Machine-learning estimates, not calculations

I4/m Nb5Se4 (100) on a Pna21 CdP2 (010) substrate was studied in surrogate r2SCAN+rVV10 (remark: this method failed a lab check: work of separation), where its interfacial work of separation equals 0.98 J m⁻².

I-42d AgGaTe2 (101) on a P-4m2 InGaSb2 (100) [zincblende (110)] substrate was studied in surrogate r2SCAN+rVV10, where its interfacial work of separation equals 0.54 J m⁻².

Within surrogate r2SCAN+rVV10, Pm-3m SrTiO3(110) on P-4m2 AlInP2(112) [zincblende (110)] is found to have an interfacial work of separation of 1.47 J m⁻².

Within surrogate r2SCAN+rVV10, Fd-3m LuRh2 (110) on a Fm-3m NaBr (110) substrate (remark: this method failed a lab check: work of separation) is found to have an interfacial work of separation of 0.78 J m⁻².

I4/mmm NbGa3(001) on R-3m KDyS2(10-14) was studied in surrogate r2SCAN+rVV10 (remark: this method failed a lab check: work of separation), where its interfacial work of separation equals 0.94 J m⁻².

Fm-3m LiF (100) on a Cmcm DyCl3 (010) substrate was studied in surrogate r2SCAN+rVV10, where its interfacial work of separation equals 0.21 J m⁻².

Within surrogate r2SCAN+rVV10, Pm-3m PaIr3 (100) on a R-3m KLaS2 (10-14) substrate (remark: this method failed a lab check: work of separation) is found to have an interfacial work of separation of 1.57 J m⁻².

Fm-3m Yb(110) on Fd-3m LaRu2(111) was studied in surrogate r2SCAN+rVV10, where its interfacial work of separation equals 1.97 J m⁻².

P63/mmc Hf (0001) on a P-3m1 SrMg2Sb2 (10-11) substrate was studied in surrogate r2SCAN+rVV10 (remark: this method failed a lab check: work of separation), where its interfacial work of separation equals 1.5 J m⁻².

Pbcn W2C (010) on a C2/c Ta2O5 (110) substrate was studied in surrogate r2SCAN+rVV10 (remark: this method failed a lab check: work of separation), where its interfacial work of separation equals 2.27 J m⁻².

Within surrogate r2SCAN+rVV10, P213 CoSi (110) on a P6/mmm AlB2 (10-11) substrate is found to have an interfacial work of separation of 2.39 J m⁻².

Im-3m Li (110) on an I-4 Zr3Te (101) substrate was studied in surrogate r2SCAN+rVV10, where its interfacial work of separation equals 1.48 J m⁻².

Within surrogate r2SCAN+rVV10, Fm-3m La (100) on an I41/a SrMoO4 (001) substrate (remark: this method failed a lab check: work of separation) is found to have an interfacial work of separation of 2.48 J m⁻².

Within surrogate r2SCAN+rVV10, Immm K2PtS2(001) on Cmc21 Si2N2O(110) is found to have an interfacial work of separation of 0.65 J m⁻².

Within surrogate r2SCAN+rVV10, P63/mmc Be (10-10) on a F-43m ScAuSn (100) substrate (remark: this method failed a lab check: work of separation) is found to have an interfacial work of separation of 2.2 J m⁻².

Within surrogate r2SCAN+rVV10, Pnma PtGe (001) on a P3121 GeO2 (10-10) substrate (remark: this method failed a lab check: work of separation) is found to have an interfacial work of separation of 2.07 J m⁻².

I-4 Cu2ZnGeTe4(100) on Fm-3m NaBr(100) was studied in surrogate r2SCAN+rVV10, where its interfacial work of separation equals 0.17 J m⁻².

F-43m ZnTe (110) on a Pnma GeSe (001) substrate was studied in surrogate r2SCAN+rVV10, where its interfacial work of separation equals 0.29 J m⁻².

C2/m Sr2Ru3O10(100) on Pm-3m NdHg(110) was studied in surrogate r2SCAN+rVV10, where its interfacial work of separation equals 3.66 J m⁻².

Pmmn Ag3Sn(001) on Im-3m Ta(100) was studied in surrogate r2SCAN+rVV10, where its interfacial work of separation equals 3.07 J m⁻².

Fm-3m Co2FeAl (110) on a R-3c LaCuO3 (11-20) substrate was studied in surrogate r2SCAN+rVV10, where its interfacial work of separation equals 3.2 J m⁻².

Tl(0001) on BeAl2O4(100) (olivine structure) was studied in surrogate r2SCAN+rVV10 (remark: this method failed a lab check: a work of adhesion's change between two substrates), where its interfacial work of separation equals 0.89 J m⁻².

P-6m2 WC(10-10) on Pbam PbZrO3(011) was studied in surrogate r2SCAN+rVV10 (remark: this method failed a lab check: work of separation), where its interfacial work of separation equals 1.18 J m⁻².

Within surrogate r2SCAN+rVV10, Cmcm ScGe(111) on P6/mmm TaB2(0001) is found to have an interfacial work of separation of 3.62 J m⁻².